Estimated by a model fitted to DFT

1. ErMg (111)/PdCoO2 (0001): estimated r2SCAN+rVV10 interfacial work of separation 5.69 J/m²